All results below come from a machine-learned surrogate that estimates what the named method would give; none is a calculation or measurement. Some random noise has been added.

The ML-estimated r2SCAN value of the dopant segregation energy (best interface site relative to the semiconductor interior, negative if the interface is preferred) for one Ag atom in an interstitial position where amorphous Ca0.8Ge0.2O1.2 meets SiGe(001) (remark: an idealized interface; a learned potential made the glass) is -1.14 eV.
According to ML-estimated r2SCAN, the best-site segregation energy (interface minus semiconductor interior) for a single As atom replacing Ge at the interface of Ni3Ge (Cu3Au type) on Ge(111) (remark: an idealized interface) equals -0.97 eV.
With the ML-estimated r2SCAN functional, the bulk-to-interface transfer energy (dopant energy at the best interface site minus that in the semiconductor) for the Re (hcp)/Si(111) heterointerface hosting the Nb_i defect (remark: an idealized interface) works out to -1.1 eV.
Note that the ML-estimated r2SCAN energy of segregation (dopant at the optimal interface site minus dopant in the semiconductor) for an extra Ag atom between lattice sites at the junction of amorphous Al2Ti2O7 and Si(001) (remark: an idealized interface; a learned potential made the glass) is -1.3 eV.
The predicted segregation energy (final minus initial energy as the dopant leaves the semiconductor interior for the best interface site) for a single F interstitial at the interface of Hf5Ge3 (Mn5Si3 type) on Si(111) (remark: an idealized interface), using ML-estimated r2SCAN, is -2.1 eV.
Going by ML-estimated r2SCAN, the interface segregation energy (lowest-energy interface site minus semiconductor bulk site) for an interstitial W atom at the interface of YH2 (relaxed from COD 9009050) on Si(001) (remark: an idealized interface) should be -2.21 eV.
Using ML-estimated r2SCAN, we find that the segregation energy (dopant energy at the best interface site minus that inside the semiconductor) for a single F interstitial at the plane of contact between CaBi2 and Si(001) (remark: an idealized interface) is about -3.5 eV.
Entry for the HfGe/Ge(110) interface with substitutional Mg on the Ge site (remark: an idealized interface): ML-estimated r2SCAN minimum segregation energy (interface minus semiconductor interior, at the most favourable site) = about -1.34 eV.
Here the minimum segregation energy (interface minus semiconductor interior, at the most favourable site) for Zn on a host lattice site located at the Si(001)/amorphous Ga0.7La0.3O1.5 boundary (remark: an idealized interface; a learned potential made the glass) is given by ML-estimated r2SCAN as about -0.04 eV.
The ML-estimated r2SCAN result for the interface segregation energy (lowest-energy interface site minus semiconductor bulk site) of a substitutional Se atom at the interface of Sc3Si5 on SiGe(110) (remark: an idealized interface) is about -3.6 eV.
The ML-estimated r2SCAN result for the minimum segregation energy (interface minus semiconductor interior, at the most favourable site) of an extra Ni atom between lattice sites at the interface that Si(111) forms with PdSn (relaxed from COD 9008938) (remark: an idealized interface) is about -1.4 eV.
If you need the dopant segregation energy for the vanadium interstitial at the buried interface of Ta5Si3-covered Si(111) (remark: an idealized interface), ML-estimated r2SCAN gives -1.87 eV.
The ML-estimated r2SCAN result for the segregation energy (energy change on moving the dopant from inside the semiconductor to its most stable interface site) of interstitial B located at the Si(111)/PdGa boundary (remark: an idealized interface) is about -2.5 eV.
